These calculated values have been blurred a little, so none is exact

formula & case & functional & result \\
\hline
4H-SiC & complex of As in place of one Si atom and a vacancy on the C site & approximate HSE06 & binding energy (attraction positive) for As_Si(+1) + v_C(+2) → As_Si–v_C(+3) -0.22 eV \\
monoclinic HfO2 & substitutional Ba on the Hf site as a nearest neighbour of the S_O substitutional defect & approximate HSE06 & +2/0 level relative to the VBM 2.63 eV \\